Calculated results with some random noise added

approximate r2SCAN gives W_Hf with a neighbouring V_Hf in the -2 charge state in polar orthorhombic HfO2 a migration barrier (along [1 0 0]) of 3.25 eV.
approximate HSE06 predicts that a single H interstitial paired with the Mn-on-Ga substitution at nearest-neighbour distance in wurtzite GaN (space group P63mc) has a binding energy (attraction positive) for Mn_Ga(+1) + H_i(+1) → Mn_Ga–H_i(+2) of 0.14 eV.
approximate HSE06 gives the N_O-Zn_Al complex in α-Al2O3 a +2/0 thermodynamic level (from VBM) of 1.22 eV.
approximate HSE06 predicts that C on the O site paired with Sc in place of one Zr atom in monoclinic ZrO2 has a binding energy in the neutral charge state of 2.7 eV.